| compound | method | remark | Schottky barrier height for electrons [eV] |
|---|---|---|---|
| hexagonal Ti2AlC (0001)/orthorhombic YF3 (010) | ML-r2SCAN+rVV10 with HSE06 band edges | this method failed a lab check | 2.84 |
| cubic MgPd (110)/trigonal Er2O2Se (01-11) | ML-r2SCAN+rVV10 with HSE06 band edges | this method failed a lab check; 4f levels left out | 1.23 |
| tetragonal FeNi (001)/cubic GaN (110), fit 2 | ML-r2SCAN+rVV10 with HSE06 band edges | this method failed a lab check | 0.87 |
| P6/mmm TaB2(0001) on Fm-3m CaS(100) | ML-r2SCAN+rVV10 with HSE06 band edges | this method failed a lab check | 0.26 |
| cubic ScSe (100)/orthorhombic InI (010) | ML-r2SCAN+rVV10 with HSE06 band edges | this method failed a lab check | 0.07 |
| Fm-3m Pd(110) on Cmce BaSiN2(010) | ML-r2SCAN+rVV10 with HSE06 band edges | this method failed a lab check | 3.20 |
| trigonal NiTe2 (0001)/rhombohedral RbLuS2 (10-14) | ML-r2SCAN+rVV10 with HSE06 band edges | this method failed a lab check | 2.23 |
| hexagonal Pr (0001)/zinc-blende AlSb (111)B | ML-r2SCAN+rVV10 with HSE06 band edges | this method failed a lab check; 4f levels left out | 0.86 |
| rhombohedral PtTe (0001)/hexagonal Al5C3N (0001) | ML-r2SCAN+rVV10 with HSE06 band edges | this method failed a lab check | 1.69 |
| monoclinic MoO2 (10-1)/rhombohedral Sb2TeSe2 (0001) | ML-r2SCAN+rVV10 with HSE06 band edges | this method failed a lab check | 0.29 |
| I41/amd Sn(100) on P63/mmc SrAgP(10-10) | ML-r2SCAN+rVV10 with HSE06 band edges | this method failed a lab check | 0.96 |
| tetragonal VNi3 (112)/trirutile Bi2MgO6 (101) | ML-r2SCAN+rVV10 with HSE06 band edges | this method failed a lab check | -1.00 |
| TaN (10-10) [P-62m]/monoclinic HfS3 (001) | ML-r2SCAN+rVV10 with HSE06 band edges | this method failed a lab check | 0.14 |
| monoclinic Nb2Se (001)/cubic CsF (100), fit 2 | ML-r2SCAN+rVV10 with HSE06 band edges | this method failed a lab check | 2.31 |
| hexagonal Zr (10-11)/cubic MgS (100), fit 2 | ML-r2SCAN+rVV10 with HSE06 band edges | this method failed a lab check | 0.47 |
| bcc Nb (110)/hexagonal WS2 (0001) | ML-r2SCAN+rVV10 with HSE06 band edges | this method failed a lab check | 0.68 |
| P-6m2 LiPd(10-11) on Cm B4C(010) | ML-r2SCAN+rVV10 with HSE06 band edges | this method failed a lab check | 2.39 |
| monoclinic Ni3Sn4 (20-1)/cubic GaP (110) | ML-r2SCAN+rVV10 with HSE06 band edges | this method failed a lab check | 1.36 |
| hexagonal C (0001)/cubic Dy2O3 (110) | ML-r2SCAN+rVV10 with HSE06 band edges | this method failed a lab check; 4f levels left out | 4.00 |
| marcasite-type NiSb2 (101)/γ-Bi2MoO6 (100) | ML-r2SCAN+rVV10 with HSE06 band edges | this method failed a lab check | 0.26 |
| L12 CuAu3 (110)/hexagonal LiO (10-10) | ML-r2SCAN+rVV10 with HSE06 band edges | this method failed a lab check | 2.72 |
| P-3m1 HfTe2(0001) on Pm-3m CsPbCl3(100) | ML-r2SCAN+rVV10 with HSE06 band edges | this method failed a lab check | 1.57 |
| hexagonal Cr2AlC (0001)/tetragonal Ca4As2O (001) | ML-r2SCAN+rVV10 with HSE06 band edges | this method failed a lab check | 0.00 |
| cubic TiN (100)/sillenite Bi12SiO20 (110) | ML-r2SCAN+rVV10 with HSE06 band edges | this method failed a lab check | 0.59 |
| Fm-3m YSe(100) on Pm-3m SrTiO3(100) | ML-r2SCAN+rVV10 with HSE06 band edges | this method failed a lab check | 0.06 |
| cubic LaMg (110)/tetragonal Sr4P2O (110) | ML-r2SCAN+rVV10 with HSE06 band edges | this method failed a lab check | 0.30 |
| AlB2-type ThNi2 (10-11)/tetragonal ZnF2 (100) | ML-r2SCAN+rVV10 with HSE06 band edges | this method failed a lab check | 0.81 |
| fcc Cu (110)/orthorhombic GeS (100) | ML-r2SCAN+rVV10 with HSE06 band edges | this method failed a lab check | 0.71 |
| L12 ScRh3 (100)/cubic PbSe (100) | ML-r2SCAN+rVV10 with HSE06 band edges | this method failed a lab check | -0.07 |
| hexagonal Sr (0001)/hexagonal Si3N4 (10-10), fit 2 | ML-r2SCAN+rVV10 with HSE06 band edges | this method failed a lab check | 3.20 |
| tetragonal FePt (001)/rhombohedral MgAl2Se4 (0001) | ML-r2SCAN+rVV10 with HSE06 band edges | this method failed a lab check | 0.34 |
| α-Ga (100)/cubic Cs2PtCl6 (100), fit 2 | ML-r2SCAN+rVV10 with HSE06 band edges | this method failed a lab check | 0.90 |